Surrogate-model predictions

Within ML-r2SCAN+rVV10, Pnnm InS(010)/C2/m HgCdO2(11-1) is found to have an ideal work of separation of 0.78 J m-2.
Within ML-r2SCAN+rVV10, Pm-3m ThRh3(100)/Fm-3m CaSe(100) (remark: this method failed a lab check: work of separation) is found to have an ideal work of separation of 2.07 J m-2.
Cr(110)/NbB(010) was studied in ML-r2SCAN+rVV10 (remark: this method has passed no lab check, and failed one on pairs that react), where its ideal work of separation equals 4.07 J m-2.
P-6m2 NbN(10-10)/Fm-3m LaH2(110) was studied in ML-r2SCAN+rVV10, where its ideal work of separation equals 1.93 J m-2.